Surrogate-model predictions

[ML-predicted HSE06] wurtzite BeO, substitutional Hf on the Be site immediately neighbouring interstitial Li (remark: shallow levels aren't counted): E(+1/-1) − E_VBM = 7.51 eV
[surrogate HSE06] o-HfO2 (Pca21), Se_O-Ta_Hf complex: complex binding energy, Se_O(+6) + Ta_Hf(+1) → Se_O–Ta_Hf(+7) = -0.74 eV
[ML-estimated HSE06] α-Al2O3 (R-3c), extra, interstitial oxygen atom beside fluorine in place of one oxygen atom (remark: shallow levels aren't counted): -1/-3 charge-state transition energy above the VBM = 8.06 eV
[ML-HSE06] β-Si3N4 (P63/m), nearest-neighbor pair of interstitial lithium and lanthanum replacing a silicon atom (remark: shallow levels aren't counted): ε(0/-2) referenced to the valence band edge = 5.18 eV
[surrogate HSE06] HfZrO4 (Pc), Zn_Zr-N_i complex, an ordered alloy: binding energy (positive if they attract) (Zn_Zr(-1) + N_i(+2) → Zn_Zr–N_i(+1)) = 2.23 eV
[surrogate HSE06] zinc-blende GaAs, interstitially diffusing Nb, q = +2: kinetic barrier to long-range diffusion = 1.9 eV
[estimated HSE06] rock-salt MgO, one Cl atom in place of a host O atom in the first coordination shell of substitutional Ti on the Mg site (remark: shallow levels aren't counted): +3/+2 level, VBM-referenced = 2.52 eV
[ML-predicted r2SCAN] ZrO2 (P21/c), Co_int(+3), monoclinic: long-range migration barrier = 3.45 eV
[estimated HSE06] 4H-SiC (P63mc), Te on the C site paired with a Ni_i interstitial: fixed-charge binding energy (q = +1) = 0.84 eV
[ML-HSE06] fluorite CaF2, substitutional Al on the Ca site as a nearest neighbour of the P-on-F substitution (remark: shallow levels aren't counted): location of ε(+5/+3) above the valence band edge = 2.74 eV
[estimated HSE06] rutile SnO2, nearest-neighbor pair of nitrogen in place of one oxygen atom and substitutional iodine on the oxygen sublattice: binding energy of the complex formed via I_O(+2) + N_O(+4) → I_O–N_O(+6) = -0.94 eV
[estimated r2SCAN] YOF (R-3m), As on interstitial sites in the +1 charge state, rhombohedral: energy barrier for diffusion (excluding formation) = 1.45 eV